Values estimated by a neural network.

We ran ML-r²SCAN+U on KPuO(AsO4) (space group C2/m, no. 12) (at 300 K) and found that its isotopically pure lattice thermal conductivity is 1.79 W/mK.
We ran ML-r²SCAN+rVV10 on rhombohedral BaTiO3(11-20) with an orthorhombic HfGe2(010) overlayer (remark: this method failed a lab check) and found that its interface separation energy is 1.80 J/m2.
When trigonal SiO2(10-10) with a cubic NaI(100) overlayer is calculated with ML-r²SCAN+rVV10 (remark: this method failed a lab check), the interface separation energy is 0.95 J/m2.
We ran an ML model of a dielectric-dependent hybrid + spin-orbit coupling on the LaLuO3–Sr0.5Pb0.5ZrO3 heterointerface, strained to SrHfO3 (001) (remark: this method failed a lab check) and found that its band offset VBM(first layer) − VBM(second layer) is -0.40 eV.
We ran ML-r2SCAN meta-GGA on a dilute Al dopant in fcc Pt and found that its E_sol relative to the pure solute element is -2.96 eV.
We ran ML-r²SCAN+rVV10 on the (112) facet of VPdAu intermetallic (space group I4mm, no. 107) and found that its work function is 4.45 eV.
When the In0.5Ga0.5As0.75P0.25–Si0.875Ge0.0625Sn0.0625 heterointerface, strained to Ge (001) is calculated with ML-HSE06 + spin-orbit coupling (remark: this method failed a lab check), the band offset VBM(first layer) − VBM(second layer) is 0.00 eV.
When Ti3SnPo4O16 (space group C2, no. 5) is calculated with ML-HSE06 hybrid DFT, the estimated energy gap is 3.74 eV.